Values estimated by a neural network for possibly hypothetical materials (not first-principles results):

## amorphous (Al$_2$O$_3$)$_{0.341}$(In$_2$O$_3$)$_{0.285}$(SiO$_2$)$_{0.374}$
ML-r2SCAN+rVV10 results
remark: a learned potential made the glass
Young's modulus: 108 GPa

## amorphous (BaO)$_{0.476}$(Ga$_2$O$_3$)$_{0.22}$(WO$_3$)$_{0.171}$(SiO$_2$)$_{0.134}$
ML-r2SCAN+rVV10 results
remark: a learned potential made the glass
Young's modulus: 49 GPa

## amorphous Ti40H55N5 at 1.968 g/cm³
ML-r2SCAN+rVV10 results
remark: a learned potential made the glass
Young's modulus: 132 GPa

## amorphous (Ga$_2$O$_3$)$_{0.333}$(SnO$_2$)$_{0.547}$(HfO$_2$)$_{0.12}$
ML-r2SCAN+rVV10 results
remark: a learned potential made the glass
Young's modulus: 131 GPa